Ba$_2$MgGa$_6$NiSn$_6$ (space group C2) by ML-r²SCAN → electron-phonon resistivity at 300 K 58 micro-ohm cm
Cu3In (space group Pmmn) by ML-PBEsol with spin–orbit coupling → electron-phonon resistivity at 300 K 5 micro-ohm cm
CrMnFeGe (space group Imm2) by ML-r²SCAN → electron-phonon resistivity at 300 K 54 micro-ohm cm
VW$_4$Mo (space group C2/m) by ML-PBEsol with spin–orbit coupling → electron-phonon resistivity at 300 K 6 micro-ohm cm
palladium monoselenide (space group Pnma) by ML-r²SCAN → electron-phonon resistivity at 300 K 53 micro-ohm cm
BaZn$_2$In$_2$ (space group P4/nmm) by ML-r²SCAN → electron-phonon resistivity at 300 K 20 micro-ohm cm
Pt$_4$NiAl$_{12}$ (space group Im$\bar{3}$m) by ML-r²SCAN → electron-phonon resistivity at 300 K 12 micro-ohm cm
Li$_2$Sm$_2$Ge$_3$ (space group Cmcm) by ML-r²SCAN → electron-phonon resistivity at 300 K 63 micro-ohm cm
RuTi2 (space group Cc) by ML-r²SCAN → electron-phonon resistivity at 300 K 56 micro-ohm cm
Sr$_5$Ca$_4$Cd$_5$Ag$_{10}$ (space group Pmmm) by ML-r²SCAN → electron-phonon resistivity at 300 K 24 micro-ohm cm
NbMn$_3$ (space group Pm$\bar{3}$m) by ML-PBEsol with spin–orbit coupling → electron-phonon resistivity at 300 K 47 micro-ohm cm
Ac3SnSe2 (space group Immm) by ML-r²SCAN → electron-phonon resistivity at 300 K 28 micro-ohm cm
MgCoGa$_2$ (space group I4/mmm) by ML-GGA-PBEsol → electron-phonon resistivity at 300 K 21 micro-ohm cm
EuZn$_3$In$_4$Ir$_2$Au (space group Pmmm) by ML-r²SCAN → electron-phonon resistivity at 300 K 27 micro-ohm cm
TaSi$_4$ (space group Pnnm) by ML-r²SCAN → electron-phonon resistivity at 300 K 31 micro-ohm cm
ordered Ba$_{0.5}$Ca$_{0.5}$Sb$_2$ (space group Pm) by ML-GGA-PBEsol → electron-phonon resistivity at 300 K 92 micro-ohm cm
Ca$_6$Co$_2$Ge$_9$Ru$_4$ (space group P4$_1$32) by ML-r²SCAN → electron-phonon resistivity at 300 K 104 micro-ohm cm
La5Ru3 (space group P-1) by ML-r²SCAN → electron-phonon resistivity at 300 K 205 micro-ohm cm
W$_7$Mo$_5$ (space group P4/mmm) by ML-r²SCAN → electron-phonon resistivity at 300 K 6 micro-ohm cm
Ti$_2$AlTe (space group R3c) by ML-r²SCAN → electron-phonon resistivity at 300 K 61 micro-ohm cm
CaMgSn$_3$ (space group I4mm) by ML-PBEsol with spin–orbit coupling → electron-phonon resistivity at 300 K 31 micro-ohm cm
CaPtPd (space group P$\bar{6}$2m) by ML-r²SCAN → electron-phonon resistivity at 300 K 22 micro-ohm cm
LaCo2GeSi (space group I4mm) by ML-GGA-PBEsol → electron-phonon resistivity at 300 K 21 micro-ohm cm
NaZr$_2$AsTe$_2$ (space group R$\bar{3}$m) by ML-PBEsol with spin–orbit coupling → electron-phonon resistivity at 300 K 72 micro-ohm cm